Compound, Symmetry, System, Method, Remark, Result
Cu₃Al(100) [Pmmn] on TiSi(210) [Pnma], -, -, ML-r2SCAN+rVV10, this method failed a lab check, ideal work of separation 2.75 J m⁻²
PbTe2, Pa-3, -, ML-HSE06, -, predicted band-gap energy 0.64 eV
Ga₂KNaO₁₂Ti₄, "P1̄, no. 2", -, ML-r2SCAN+rVV10, -, predicted band-gap energy 3.66 eV
Mg₄O₅Zn, "C2/c, no. 15", (010) surface plane, ML-r²SCAN, -, specific surface energy 1.17 J m⁻²
GdH₃Lu₂O₃, "Pnma, no. 62", -, ML-GW (G₀W₀@r2SCAN), -, predicted band-gap energy 5.00 eV
"junction between SiGe (Ge fraction 0.90625) and SiGe (Ge fraction 0.8125), (001) orientation, at the in-plane lattice constant of Ge", -, -, ML-HSE06 + SOC, this method failed a lab check, valence band offset (first layer relative to the second layer) 0.06 eV
Mg3Zr2O7, Cmcm, at 300 K, ML-r²SCAN, -, isotope-pure lattice thermal conductivity (LTC) 4.1 W m-1 K-1
LiAlZn2Cd2Se3S3, P-1, -, ML-r2SCAN+rVV10, -, mh* 1.05 m_e
Cs3LaBr6, C2/c, -, ML-r2SCAN+rVV10, -, electron effective mass m* 23.7 m_e
Li5AlSe4, P-42m, "neutral Al vacancy, Al-rich", ML-r2SCAN+rVV10, -, E_f 5.13 eV
β-AlIn0.25Ga0.75O3/β-Ga2O3 on β-Al0.75In0.5Ga0.75O3(−201), -, -, an ML model of a dielectric-dependent hybrid + SOC, this method failed a lab check, conduction band offset (second layer relative to the first layer) -0.65 eV
Mg₂NF(001) [I4₁/amd] on YCu₅(101̄0) [P6/mmm], -, -, ML-r2SCAN+rVV10, this method failed a lab check, ideal work of separation 1.60 J m⁻²
Sr5Ge3 on InGaP2(110), -, -, ML-r2SCAN with HSE06 band edges, this method failed a lab check, Schottky barrier height for electrons 0.82 eV
Fm-3m NaH(100) on P-3m1 Hf2N2S(0001), -, -, ML-r2SCAN+rVV10, this method failed a lab check, ideal work of separation 0.84 J m⁻²
"P63/mmc InSe(0001) on Fm-3m Li2O(111), fit 2", -, -, ML-r2SCAN+rVV10 with HSE06 band edges, -, valence band offset (film relative to the substrate) -0.26 eV
"amorphous tellurium niobium germanium bismuth oxide (Nb/(Te+Nb+Ge+Bi) = 0.24, Ge/(Te+Nb+Ge+Bi) = 0.15, Bi/(Te+Nb+Ge+Bi) = 0.05)", -, -, ML-r2SCAN+rVV10, a learned potential made the glass, energy of formation ΔEf -1.67 eV/atom
AsF₇Hg, "P2₁/c, no. 14", "(101̄) surface plane, from the bulk band edges", ML-r²SCAN, -, VBM depth below vacuum 9.83 eV
Cs2CaCdInS4, C2, -, ML-r²SCAN, -, formation energy from the elements -1.34 eV/atom
scandium in copper at 800 K, -, -, ML-r²SCAN, -, grain boundary segregation free energy -0.79 eV
Cu, Fm-3m, dilute Ba solute, ML-r²SCAN, -, enthalpy of solution from the pure element 4.31 eV
Ni₂Pd₆V, "C2/m, no. 12", -, ML-r²SCAN, -, formation energy from the elements -0.10 eV/atom
Ge₁₁O₂₄Pt, "C2, no. 5", (100) surface plane, ML-PBEsol, -, specific surface energy 1.00 J m⁻²
Bi₂CrO₆, "Aea2, no. 41", -, ML-r²SCAN, -, static relative permittivity 43.0
AgAu₃ScSn₇, "Pmmn, no. 59", -, ML-PBEsol, -, intrinsic resistivity at 300 K 31.7 μΩ cm
CsScSe₂, "R3̄m, no. 166", -, ML-r2SCAN and r2SCAN+rVV10, -, static relative permittivity 13.8
Ag₁₃Mg₁₀Si₄Sr₃, "Immm, no. 71", -, ML-r²SCAN, -, formation energy from the elements -0.21 eV/atom
amorphous Ge10Sb2S73Te15, -, -, ML-r2SCAN+rVV10, a learned potential made the glass, Young's modulus E 13.1 GPa
Li4SeO5, P-43m, -, ML-r²SCAN, -, ε_inf 2.63
Ni₃P(110) [I4̄]/BaTe₃(100) [P4̄2₁m] Schottky contact, -, -, ML-r2SCAN+rVV10 with HSE06 band edges, this method failed a lab check, Schottky barrier height for electrons 0.70 eV
ScH₂/CdTe(110) Schottky contact, -, -, ML-r²SCAN, -, areal energy density of the interface 0.27 J m⁻²
Ca₅GaRh₉, "P31m, no. 157", -, ML-r2SCAN+rVV10, -, predicted band-gap energy 0.00 eV
Cu₂Pd, "P3̄m1, no. 164", (101̄2) surface plane, an ML model of the study of adsorption in HSE06+D4 (starting from r2SCAN's structures), -, HSE06-D4 adsorption energy of CO -1.62 eV